Estimates from a network trained on simulations for real and hypothetical materials (not first-principles results)

HfZrAg3 (Pm-3m) by ML-DFT-LDA -> predicted band gap 0.00 eV